orthorhombic PtF₄(100)/cubic InP(111)A, lattice match 3 by ML-r2SCAN+rVV10 (remark: this method failed a lab check) → work of separation 3.01 J/m²